Machine-learning estimates, not calculations

Calculations on a complex of one Ga atom in place of a host P atom and La on the In sublattice at nearest-neighbour separation in zinc-blende InP with estimated HSE06 (remark: shallow levels aren't counted) yield a -1/-2 level below the conduction band minimum of 0.11 eV.
With surrogate r2SCAN, we obtain for the +1 state of the Bi interstitial in GaSb (zinc-blende) a kinetic barrier to long-range diffusion of 1.08 eV.
Calculations on an extra Cl atom between lattice sites next to one P atom in place of a host O atom in cubic Y2O3 with ML-HSE06 yield a binding energy of the complex formed via P_O(0) + Cl_i(0) → P_O–Cl_i(0) of 1.54 eV.
With ML-estimated HSE06, we obtain for a Li atom at an interstitial site beside a B atom occupying a Ga site in β-Ga2O3 (remark: shallow levels aren't counted) a +2/+1 ionization level above the VBM of 0.24 eV.
Calculations on the first-neighbour pair formed by a single N interstitial and Mg on the Zr sublattice in Hf0.5Zr0.5O2 in hafnia's polar orthorhombic form, with Hf and Zr in alternate (001) planes with surrogate HSE06 yield a pair binding energy at total charge +2 of 2.38 eV.
Calculations on Cd-site Si with an adjacent Cd vacancy with charge 0 in CdTe (F-43m) (zinc-blende) with ML-r2SCAN yield a long-range migration barrier of 1.9 eV.
With ML-estimated HSE06, we obtain for Y on the Ti site beside Si substituting for Ti in rutile TiO2 a binding energy for all-neutral constituents of 0.31 eV.
Calculations on Li hopping via vacancies in NiSi2 (Fm-3m) (fluorite-type, on Si's site, paired with a vacancy of Si) with surrogate r2SCAN yield a kinetic barrier to long-range diffusion of 1.83 eV.
With ML-HSE06, we obtain for one Fe atom in an interstitial position directly beside Si substituting for O in alpha-Al2O3 a pair binding energy (Si_O(+4) + Fe_i(+2) → Si_O–Fe_i(+6)) of -1.56 eV.
Calculations on one Sc atom in place of a host Hf atom with a vacancy left by a missing Hf atom as its nearest neighbour in HfSiO4 (I41/amd) with ML-estimated HSE06 (remark: shallow levels aren't counted) yield a ε(+1/0) above the valence band maximum of 0.77 eV.
Calculations on a Mg_Al substitution next to a Na atom occupying an Al site in wurtzite AlN with ML-predicted HSE06 yield a binding energy for Mg_Al(-1) + Na_Al(-1) → Mg_Al–Na_Al(-2) of -0.22 eV.
Calculations on a Si_Ga substitution next to a Ni atom at an interstitial site in zinc-blende GaAs with ML-estimated HSE06 yield an equilibrium binding energy at mid-gap of 0.1 eV.
With surrogate HSE06, we obtain for P substituting for Si and an interstitial Na atom side by side in silicon a binding energy (positive if they attract) (between neutral defects) of 0.07 eV.
With estimated HSE06, we obtain for a Mg_Mo substitution next to interstitial H in 2H-MoS2 (P63/mmc) (remark: shallow levels aren't counted) a ε(-1/-2) − E_V of 1 eV.
With surrogate HSE06, we obtain for the Se_P-Te_P complex in zinc-blende GaP (F-43m) a fixed-charge binding energy for Se_P(+1) + Te_P(+1) → Se_P–Te_P(+2) of -0.37 eV.
With surrogate HSE06, we obtain for C on O's site next to Mo on Sc's site in bixbyite Sc2O3 (remark: shallow levels aren't counted) a transition level below conduction band (0/-1) of 2.12 eV.
With estimated HSE06, we obtain for a complex of the Si vacancy and a Li_i interstitial in zinc-blende SiGe (F-43m) (an ordered alloy) a fixed-charge binding energy (q = 0) of 0.8 eV.
With ML-predicted r2SCAN, we obtain for W in interstitial configuration in charge state +4 in GaN (P63mc) (wurtzite) a migration barrier of 1.69 eV.
Calculations on the first-neighbour pair formed by substitutional N on the O site and an extra Mn atom between lattice sites in rutile GeO2 (P42/mnm) with ML-predicted HSE06 (remark: shallow levels aren't counted) yield a thermodynamic charge transition level (+4/+3) from the valence band of 0.01 eV.
Calculations on H at an interstitial site next to the Cl_Ge substitutional defect in germanium with ML-estimated HSE06 (remark: shallow levels aren't counted) yield a (+2/+1) level measured from the valence band maximum of 0.39 eV.
With estimated HSE06, we obtain for a nearest-neighbor pair of zirconium at a hafnium site and a calcium atom occupying a hafnium site in o-HfO2 (Pca21) a Fermi-level-dependent binding energy at the host's own trapped hole's level of 0.26 eV.
Calculations on Li substituting for Si next to the Zr vacancy in zircon (ZrSiO4) with surrogate HSE06 yield a charge-conserving binding energy for Li_Si(-1) + v_Zr(-2) → Li_Si–v_Zr(-3) of 1.44 eV.
Calculations on the 1NN complex of Ca substituting for Si with a single Pd atom replacing C in 3C-SiC with surrogate HSE06 (remark: shallow levels aren't counted) yield a transition level for +1/0 relative to the VBM of 1.02 eV.
With ML-estimated r2SCAN, we obtain for Ni_i carrying total charge 0 in ZrO2 (P42/nmc) (tetragonal) a long-range migration barrier of 1.24 eV.
Calculations on the +3 state of Cr in interstitial configuration in BN (P63/mmc) (hexagonal) with ML-estimated r2SCAN yield a migration barrier of 0.9 eV.
With ML-predicted r2SCAN, we obtain for vacancy-assisted Sb on Be sites (with V_Be) carrying total charge -1 in BeO (wurtzite) a long-range migration barrier of 2.41 eV.
Calculations on W at a site normally held by In and substitutional P on the Ga site side by side in crystalline InGaZnO4, with Ga and Zn ordered in rows with ML-predicted HSE06 yield a binding energy (positive if they attract) (P_Ga(+2) + W_In(+3) → P_Ga–W_In(+5)) of -1.34 eV.
Calculations on the Mo-on-W substitution and Ga at a site normally held by W on neighbouring sites in bulk 2H-WS2 with ML-HSE06 (remark: shallow levels aren't counted) yield a transition level above valence band (-2/-3) of 1.12 eV.
With ML-HSE06, we obtain for Ge in interstitial configuration with charge -2 in CaF2 (fluorite-type) a migration barrier of 1.05 eV.
With estimated HSE06, we obtain for the first-neighbour pair formed by Cu at an interstitial site and interstitial Na in α-quartz SiO2 (remark: shallow levels aren't counted) a ε(+2/0) − E_V of 4.46 eV.
Calculations on barium migration by the vacancy mechanism in Pt (Fm-3m) (fcc, on Pt's site, paired with a vacancy of Pt) with surrogate r2SCAN yield a hopping barrier for long-range diffusion of 2.11 eV.
Calculations on mobile interstitial Pd in charge state +2 in WSe2 (P63/mmc) (bulk 2H) with ML-estimated HSE06 yield a hopping barrier for long-range diffusion of 1.14 eV.